Si0.79Al0.21O1.38N0.34 glass / ML-r2SCAN with HSE06's shift (remark: a learned potential made the glass; this method failed a lab check) / predicted optical gap E_opt from Tauc extrapolation: 5.90 eV
Zr5Si3 in contact with α-Ga2O3 (0001) / ML-r2SCAN with HSE06 band edges (remark: this method failed a lab check) / ΦBn: 0.05 eV
Li2AgGa [F-43m] / ML-PBEsol with spin–orbit coupling / electron-phonon resistivity at 300 K: 8.3 μΩ cm
tetragonal dititanium nitride (210)/orthorhombic LaOS (111) interface / ML-r2SCAN+rVV10 with HSE06 band edges (remark: this method failed a lab check) / ΦBn: 1.07 eV